Neither calculated nor measured, every value below is a machine-learned model's estimate of what the named method would find. Some random noise has been added.

The table lists the ML-predicted r2SCAN dopant segregation energy (positive if the dopant prefers the semiconductor interior to every interface site) for P occupying one Ge site at the junction of a-Ho0.7Si0.3O1.41N0.16 and Ge(001) (remark: an idealized interface; a learned potential made the glass) as about -1.43 eV.
We report the ML-predicted r2SCAN minimum segregation energy (interface minus semiconductor interior, at the most favourable site) for a single Fe interstitial placed at the Al-on-Si(111) interface (remark: an idealized interface) as -2.0 eV.
With exchange and correlation described by ML-predicted r2SCAN, the segregation energy per dopant atom for the Nb3Pt/Si(110) heterointerface hosting a single F interstitial (remark: an idealized interface) is -1.04 eV.
If ML-predicted r2SCAN is used for substitutional Ga on the Si site at the plane of contact between ZrOs and Si(001) (remark: an idealized interface), the resulting segregation energy (final minus initial energy as the dopant leaves the semiconductor interior for the best interface site) is about -0.67 eV.
Using ML-predicted r2SCAN, we find that the dopant segregation energy for one Co atom in an interstitial position at the buried interface of ScGa3-covered Si(110) (remark: an idealized interface) is -2.2 eV.
